MgSnP2 (space group I-42d), Sn on Mg's site, in the growth that favours it most by ML-r2SCAN with HSE06 band edges (remark: further charges may be stable) -> formation energy with Fermi level in mid gap 0.66 eV
interface of β-In₀.₂₅Al₀.₇₅GaO₃ with β-Ga₀.₅Al₁.₅O₃, (001) orientation, at the in-plane lattice constant of β-Al₂O₃ by an ML model of a dielectric-dependent hybrid + SOC (remark: this method failed a lab check) -> hole barrier from the first layer into the second 0.36 eV
amorphous silicon yttrium oxynitride (Si₀.₈₂Y₀.₁₈O₀.₉₉₅N₀.₆₁) by ML-DFT (r2SCAN) (remark: a learned potential made the glass) -> predicted gap with tail states 3.55 eV
C₁₄H₁₈Cl₂N₂ (space group P1) by ML-r2SCAN+rVV10 -> mean electron mass 4.9 electron masses
amorphous SiO₂/HfO₂ interface modified by an oxide layer of 50 at.% La and 50 at.% Na on a cation basis by ML-DFT (r2SCAN) (remark: a learned potential made the glass; this method failed a lab check; the HfO2 is largely crystalline) -> threshold shift -1.200 V
a-BeO₀.₆₁N₀.₂₆/GaN interface by ML-r2SCAN with hybrid band edges (remark: a learned potential made the glass; this method failed a lab check) -> electron barrier 2.68 eV
amorphous Sn₀.₈Al₀.₁₂Ge₀.₀₈Ox by ML-r2SCAN with HSE06's shift (remark: a learned potential made the glass; this method failed a lab check) -> predicted Tauc gap 2.42 eV
Cd₃Sb–a-ZrO₂ interface by ML-DFT (r2SCAN) (remark: a learned potential made the glass) -> unrelaxed work of separation 0.58 J/m²
bilayer MnO(OH)2 by ML-r2SCAN+rVV10 (remark: this method failed a lab check) -> work of separation 0.822 J/m²
interface of InSb₀.₀₆₂₅As₀.₉₃₇₅ with Ga₀.₇₅Al₀.₂₅Sb, (001) orientation, at the in-plane lattice constant of InP by ML-HSE06 + SOC (remark: this method failed a lab check) -> hole barrier from the first layer into the second -0.50 eV
(100)-oriented KScCl₄ surface (space group P2/c) by ML-DFT (r2SCAN) -> ionization potential 7.16 eV
P3PtS3O (space group P21/m) by ML-DFT (r2SCAN) -> mean lattice thermal conductivity with one isotope of each element at 300 K by the Boltzmann equation in r2SCAN 2.58 W/(m K)
NiCo₂O₄ (nickel cobaltite) (space group Fd-3m) by ML-r2SCAN, quasi-harmonic to first order -> mean linear thermal expansion at 300 K by r2SCAN 5.1 10⁻⁶/K
Pb(001) on YVO4(110) (zircon structure) by ML-r2SCAN+rVV10 with HSE06 band edges -> electron barrier 0.28 eV
Sr3AgNbO6 (space group R-3c) by ML-hybrid DFT (HSE06) -> electronic permittivity 4.01
CsIn₃H₃Cl₉ (space group Pmn2₁) by ML-DFT (r2SCAN) -> hole mass 3.6 m_e
NbMgON (space group Pmc2₁) by ML-DFT (r2SCAN) -> mean electron mass 0.80 electron masses
ScHf₃N₂ (space group P6₃/mmc) by ML-hybrid DFT (HSE06) -> predicted band gap 0.00 eV
Ba₃GeO₅ (space group P-43m) by ML-r2SCAN+rVV10, without spin-orbit coupling, over all directions -> mean electron mass 0.43 electron masses
ordered Sc₀.₂₅Al₀.₇₅N (space group Cm), O at the N position (ON) by ML-hybrid DFT (HSE06) (remark: further charges may be stable) -> transition level above valence band (+1/0) 4.21 eV
Nd₃W₂N₆ (space group I4/mmm) by ML-DFT (r2SCAN) -> bulk modulus 198 GPa
Ni3Be2IrGe (space group Cmcm) by ML-DFT (r2SCAN) -> energy of formation -0.37 eV per atom
amorphous H₀.₅₇C₀.₃N₀.₀₇O₀.₀₆ (ρ = 1.895 g/cm³) by ML-r2SCAN+rVV10 (remark: a learned potential made the glass) -> formation energy -0.33 eV/atom
monolayer MoSe2 on ZrSiSe by ML-r2SCAN+rVV10 -> unrelaxed work of separation 0.29 J/m²
Si0.6875Ge0.3125/Si0.15625Ge0.84375 on Si0.75Ge0.25(001) by ML-HSE06 + SOC (remark: this method failed a lab check) -> hole barrier from the first layer into the second -0.56 eV
NiSnF₆ (space group R-3) by ML-r2SCAN+U and HSE06 -> electronic permittivity 2.25
(10-15)-oriented Y₅Co₂TiN₈ surface (space group P-3m1) by ML-DFT (r2SCAN) -> surface energy 1.27 J/m²
Mg₆Sc₁₁N₁₅ (space group P-31c) by ML-DFT (r2SCAN) -> shear modulus 128 GPa
Y2Ga3 (space group P4/nmm) by ML-DFT (r2SCAN) -> energy of formation -0.69 eV per atom
monolayer GaTe supported on NiSi₂(110) by ML-r2SCAN+rVV10 -> unrelaxed work of separation 0.34 J/m²
(001)-oriented K₄LaGaAgAu surface (space group P4/nmm) by ML-DFT (r2SCAN) -> adsorption energy of CO by r2SCAN -0.63 eV
ScSb₃Se₆ (space group R-3m), P at the Se position (PSe) by ML-r2SCAN+rVV10 with HSE06 band edges (remark: further charges may be stable) -> transition level above valence band (0/-1) 0.00 eV